Estimates from a network trained on simulations (not calculations):

* C4H5DyN2O7S(10-4) [P2_1/c], from the bulk band edges: ML-HSE (remark: 4f levels left out) ionization energy 7.75 eV
* Pb4HfV2TeO13 [P2_1], temperature: 300: ML-r²SCAN r2SCAN-BTE orientationally averaged lattice thermal conductivity at 300 K in the isotopically pure limit 0.80 W/m·K
* In0.25Ga0.75Sb–Al0.8125Ga0.1875As heterointerface (substrate: InP(001)): ML-HSE06 + spin-orbit coupling (remark: this method failed a lab check) conduction band offset E_c(Al0.8125Ga0.1875As) − E_c(In0.25Ga0.75Sb) -0.05 eV
* NaOsH2Br8 [C2/m]: ML-r²SCAN+rVV10 K_0 13.8 GPa
* HfS2 monolayer in contact with Au (110): ML-r²SCAN+rVV10 work of separation without relaxation 0.72 J m⁻²
* Li2MgSiS4 [I-4]: ML-evGW0 predicted E_gap 5.74 eV
* MgBiF5 [P-1]: ML-HSE high-frequency dielectric constant ε_∞ 2.46
* Ga2MoO6 [Cmc21]: ML-r²SCAN m_e* 1.94 m0